Surrogate-model predictions for materials that may not exist (not calculations)

1. tetragonal Na<sub>5</sub>CuO<sub>2</sub>Sb in P4/mmm: ML-r2SCAN hole mass (in the ab plane) 2.07 m_e
2. monoclinic Ba<sub>4</sub>Bi<sub>3</sub>As<sub>4</sub>Au<sub>2</sub> in C2/m: ML-r2SCAN+rVV10 interband ε2 (2 eV) 13.4
3. monoclinic Nb<sub>2</sub>VTe<sub>3</sub>O<sub>12</sub> in Pm: ML-r2SCAN distance to the next conduction band of its spin 0.11 eV
4. Zr3Pt in Pmmn: ML-r2SCAN states at the Fermi level 0.93 per eV per atom